# Machine-learning estimates for real and hypothetical materials

| Formula | Symmetry | Method | Birefringence at long wavelengths |
|---|---|---|---|
| Mg14NiCdO16 | P4/mmm | ML-r2SCAN+U shifted to the HSE06 gap | 0.0126 |